Surrogate-model predictions

R-3m Ca2AsI(0001) on P-62m CaP(10-10) by ML-predicted r²SCAN+rVV10 -> separation work 0.72 J m⁻²
I4/mmm TiGa3(101)/Fm-3m KF(100) stack by ML-predicted r²SCAN+rVV10 (remark: this method failed a lab check: work of separation) -> separation work 0.29 J m⁻²
Fm-3m Rh2P(100)/Pmmn RuB2(110) stack by ML-predicted r²SCAN+rVV10 -> separation work 4.74 J m⁻²
Pm-3n Mo3Ge(100) on P63/mmc V2GaC(0001) by ML-predicted r²SCAN+rVV10 -> separation work 4.96 J m⁻²
Fd-3m ZrW2(100)/I4_1/amd TiO2(112) stack by ML-predicted r²SCAN+rVV10 (remark: this method failed a lab check: work of separation) -> separation work 2.94 J m⁻²
P-3m1 NiTe2(0001)/R-3m Sb2Te3(0001) stack by ML-predicted r²SCAN+rVV10 (remark: this method failed a lab check: work of separation) -> separation work 0.31 J m⁻²
Cc Cu2SiS3(010)/Fm-3m Na2Te(110) stack by ML-predicted r²SCAN+rVV10 -> separation work 0.59 J m⁻²
Pm-3m Sr3SnO(100)/I4/mcm Fe2B(101) stack by ML-predicted r²SCAN+rVV10 -> separation work 1.85 J m⁻²